Surrogate-model predictions

According to surrogate r²SCAN+rVV10, c-BN(110) with a Mo3Ga(110) overlayer (remark: this method failed a lab check: work of separation) has a work of separation of 2.5 J/m².

At the surrogate r²SCAN+rVV10 level, FePt(001) with a NbAs(103) overlayer shows a work of separation of 3.3 J/m².

According to surrogate r²SCAN+rVV10, TiO2(110) (P4_2/mnm) with a FePt(101) overlayer (remark: this method failed a lab check: work of separation) has a work of separation of 0.9 J/m².

According to surrogate r²SCAN+rVV10, ScCl3(0001) with a Ru(10-10) overlayer (remark: this method failed a lab check: work of separation) has a work of separation of 0.5 J/m².